Estimates for ideal, clean interfaces

| Compound | Method | Remark | W_sep [J/m^2] |
|---|---|---|---|
| cubic ZrRu(110)/hexagonal Hf(10-10) | ML-estimated r2SCAN+rVV10 | - | 3.9 |
| orthorhombic IrSi(101)/cubic CsPbF3(100) | ML-estimated r2SCAN+rVV10 | this method failed a lab check: work of separation | 0.9 |
| IrSi(011)/Ni(001) interface | ML-estimated r2SCAN+rVV10 | this method has passed no lab check, and failed one on pairs that react | 3.8 |
| cubic TiRu(100)/cubic Mg2Ge(110) | ML-estimated r2SCAN+rVV10 | this method failed a lab check: work of separation | 2.9 |